These calculated values have been blurred a little, so none is exact

{"compound": "Hf0.5Zr0.5O2 in hafnia's polar orthorhombic form, with Hf and Zr in alternate (001) planes", "system": "1NN complex of a single Al atom replacing Hf with a single N atom replacing O", "method": "approximate HSE06", "remark": "the host may rearrange around Al_Hf–N_O(+6); Al_Hf–N_O(+6) may not be converged; Al_Hf–N_O(+4) has rearranged away from the named sites", "transition level above valence band (+6/+4) [eV]": 1.23}
{"compound": "alpha-quartz SiO2", "space_group": "P3221", "system": "O_i-O_i complex", "method": "approximate HSE06", "energy of the -1/-2 transition above the valence band top [eV]": 5.59}
{"compound": "h-BN", "system": "Si substituting for B directly beside the B-on-N substitution", "method": "approximate HSE06", "ε(0/-1) referenced to the valence band edge [eV]": 3.08}
{"compound": "α-quartz GeO2", "system": "substitutional nitrogen on the oxygen sublattice next to a vacancy on the oxygen site", "method": "approximate HSE06", "remark": "N_O–v_O(+2) has rearranged away from the named sites; a lower state of N_O–v_O(+2) may be missing; N_O–v_O(+1) has rearranged away from the named sites", "+2/+1 charge-state transition energy above the VBM [eV]": 0.62}
{"compound": "bixbyite In2O3", "system": "nearest-neighbour pair of the In monovacancy and one Mg atom in place of a host In atom", "method": "approximate HSE06", "transition level above valence band (0/-1) [eV]": 2.01}
{"compound": "monoclinic ZrO2", "system": "tantalum at a zirconium site beside strontium at a zirconium site", "method": "approximate HSE06", "-1/-2 charge-state transition energy above the VBM [eV]": 4.45}
{"compound": "wurtzite GaN", "system": "one C atom in place of a host Ga atom and the N vacancy side by side", "method": "approximate HSE06", "remark": "C_Ga–v_N can rearrange into a lower defect; at or just beyond a band edge in HSE06", "0/-1 level relative to the VBM [eV]": 3.34}
{"compound": "zinc-blende SiGe", "system": "C_Si-V_Si pair, an ordered alloy", "method": "approximate HSE06", "remark": "C_Si–v_Si(0) can rearrange into a lower defect; C_Si–v_Si can rearrange into a lower defect", "location of ε(+1/0) above the valence band edge [eV]": -0.17}
{"compound": "orthorhombic Si2N2O", "system": "B on Si's site next to C on N's site", "method": "approximate HSE06", "remark": "B_Si–C_N(+2) has rearranged away from the named sites; the host may rearrange around B_Si–C_N(+2); B_Si–C_N can rearrange into a lower defect", "transition level above valence band (+2/0) [eV]": 1.2}
{"compound": "monoclinic HfO2", "system": "substitutional Al on the Hf site next to the Ta-on-Hf substitution", "method": "approximate HSE06", "energy of the 0/-1 transition above the valence band top [eV]": 5}
{"compound": "2H-AlN", "system": "Cd_Al substitution", "method": "approximate HSE06", "thermodynamic +1/0 level above the valence band [eV]": 0.5}
{"compound": "C", "space_group": "Fd-3m", "system": "As at a C site next to a S_C substitution", "method": "approximate HSE06", "remark": "As_C–S_C(+1) has rearranged away from the named sites; the host may rearrange around As_C–S_C(+1); As_C–S_C(0) has rearranged away from the named sites; the host may rearrange around As_C–S_C(0)", "transition level above valence band (+1/0) [eV]": 2.63}
{"compound": "α-Al2O3", "system": "nearest-neighbor pair of substitutional C on the O sublattice and substitutional C on the Al sublattice", "method": "approximate HSE06", "remark": "a level of C_Al–C_O may be missing", "-1/-3 charge-state transition energy above the VBM [eV]": 5.49}
{"compound": "hexagonal La2O3", "space_group": "P-3m1", "system": "Ge on La's site", "method": "approximate HSE06", "ε(+1/-1) − E_V [eV]": 3.22}
{"compound": "CaF2", "space_group": "Fm-3m", "system": "fluorine atom at an interstitial site", "method": "approximate HSE06", "0/-1 level relative to the VBM [eV]": 2.32}
{"compound": "2H-WSe2", "space_group": "P63/mmc", "system": "vacancy on the Se sublattice directly beside one N atom in place of a host Se atom", "method": "approximate HSE06", "remark": "N_Se–v_Se(-2) has its parts in two layers", "-1/-2 ionization level above the VBM [eV]": 1.22}
{"compound": "β-Ga2O3", "space_group": "C2/m", "system": "Li-on-Ga substitution as a nearest neighbour of Be at a site normally held by Ga", "method": "approximate HSE06", "transition level above valence band (0/-1) [eV]": 1.64}
{"compound": "zinc-blende GaAs", "system": "arsenic at a gallium site next to an indium atom occupying a gallium site", "method": "approximate HSE06", "+2/+1 level, VBM-referenced [eV]": 0.23}
{"compound": "rhombohedral LaAlO3", "system": "N on O's site next to N on O's site", "method": "approximate HSE06", "transition level for 0/-2 relative to the VBM [eV]": 2.59}
{"compound": "hafnon, HfSiO4", "system": "P in place of one Si atom", "method": "approximate HSE06", "remark": "some electrons of P_Si(-3) may be the host's own; some electrons of P_Si(-5) may be the host's own; P_Si(-5) may not be converged", "ε(-3/-5) above the valence band maximum [eV]": 7.09}
{"compound": "4H-SiC", "space_group": "P63mc", "system": "substitutional Be on the Si sublattice next to an O atom at an interstitial site", "method": "approximate HSE06", "remark": "Be_Si–O_i can rearrange into a lower defect; at or just beyond a band edge in HSE06", "thermodynamic +1/0 level above the valence band [eV]": 0.29}
{"compound": "bixbyite Sc2O3", "system": "Zr on Sc's site next to interstitial H", "method": "approximate HSE06", "ε(0/-2) − E_V [eV]": 5.59}
{"compound": "CuAu-I ordered InGaAs2", "system": "Be on Ga's site next to a vacancy of In, an ordered alloy", "method": "approximate HSE06", "remark": "Be_Ga–v_In(-3) can rearrange into a lower defect; Be_Ga–v_In can rearrange into a lower defect; at or just beyond a band edge in HSE06", "transition level above valence band (-2/-3) [eV]": 0.88}
{"compound": "wurtzite BeO", "system": "B on Be's site next to F on O's site", "method": "approximate HSE06", "remark": "B_Be–F_O(-3) can rearrange into a lower defect; B_Be–F_O(-4) can rearrange into a lower defect; B_Be–F_O(-4) may not be converged; B_Be–F_O can rearrange into a lower defect", "transition level above valence band (-3/-4) [eV]": 8.99}